Formula & Symmetry & Theory & Remark & Highest optical phonon frequency at Γ [cm^-1] \\
\hline
cubic TiMn6Te2S8 & Fm-3m & ML-r2SCAN+rVV10 & without LO-TO splitting & 336 \\
orthorhombic Cs2NaAlP2 & Ibam & ML-HSEsol & without LO-TO splitting & 371 \\
monoclinic PbTiO3 & P21/c & ML-r²SCAN & without LO-TO splitting & 792 \\
tetragonal NaLu(SO4)2 & I-4 & ML-r²SCAN & without LO-TO splitting & 1139 \\
orthorhombic MoRuB4 & Pmmn & ML-r²SCAN & without LO-TO splitting & 826 \\
orthorhombic LiMg3NbGe7O20 & Pnma & ML-HSE & without LO-TO splitting & 981 \\
orthorhombic MgCd2P2 & Amm2 & ML-r2SCAN+rVV10 & without LO-TO splitting & 330 \\
C13H13NO2S & P21 & ML-r2SCAN+rVV10 & without LO-TO splitting & 3200 \\
orthorhombic Co3MnSe4 & Pmn21 & ML-r²SCAN & without LO-TO splitting & 251 \\
Co2MgSb & Fm-3m & ML-r²SCAN & without LO-TO splitting & 285 \\
triclinic Sr8Be2GeSi5Al4O28 & P1 & ML-r²SCAN & without LO-TO splitting & 1078 \\
rhombohedral BiAsSe2S & R3m & ML-r²SCAN & without LO-TO splitting & 267 \\
triclinic Sr2CaHf10MgSc8O38 & P-1 & ML-r²SCAN & without LO-TO splitting & 778 \\
monoclinic LiBaSbS3 & P21/c & ML-r2SCAN+rVV10 & without LO-TO splitting & 402 \\
NaLiCu8P6O24 & C2/c & ML-r²SCAN & without LO-TO splitting & 1157 \\
tetragonal Dy2MgTiO6 & I-4m2 & ML-r2SCANh & without LO-TO splitting & 762 \\
tetragonal Sr4Al4SnO12 & P-421c & ML-r2SCAN+rVV10 & without LO-TO splitting & 904 \\
monoclinic Nb2NiTe2S4 & C2/m & ML-r2SCAN+rVV10 & without LO-TO splitting & 381 \\
tetragonal CaAlGeF & P4/nmm & ML-r²SCAN & without LO-TO splitting & 370 \\
orthorhombic CrGeTeO8 & C2221 & ML-r2SCAN+rVV10 & without LO-TO splitting & 1019 \\
rhombohedral Na2TiBr6O18 & R-3 & ML-r²SCAN & without LO-TO splitting & 899 \\
orthorhombic Ba2AgBiTi4O12 & Amm2 & ML-r2SCANh & without LO-TO splitting & 831 \\
monoclinic Ag2Ga2Te3Se & C2 & ML-r2SCAN+rVV10 & without LO-TO splitting & 230 \\
triclinic CsTlRe2O8 & P1 & ML-r²SCAN & without LO-TO splitting & 1015 \\